Machine-learning estimates, not calculations

bct indium (101)/cubic cobalt monosilicide (100)
functional: ML-r2SCAN+rVV10
ideal work of separation (W_sep): 1.91 J m-2